Machine-learning estimates, not calculations

Compound & System & Functional & Remark & Result \\
\hline
silicon & pair made of an In substitutional and an interstitial vanadium atom & surrogate HSE06 & shallow levels aren't counted & (0/+1) donor level above the valence band 0.85 eV \\
Hf0.5Zr0.5O2 in hafnia's polar orthorhombic form, with Hf and Zr in alternate (001) planes & nearest-neighbour pair of the Se_O substitutional defect and Si substituting for Zr & ML-estimated HSE06 & shallow levels aren't counted & +8/+6 thermodynamic level (from VBM) 0.59 eV \\
4H-SiC & Te_C substitution paired with a vacancy on the carbon site & surrogate HSE06 & shallow levels aren't counted & ε(0/-1) referenced to the valence band edge 2.89 eV \\
bulk 2H-WS2 & Ag on the W site paired with Zr substituting for W & ML-predicted HSE06 & shallow levels aren't counted & -1/-2 level, VBM-referenced 0.74 eV \\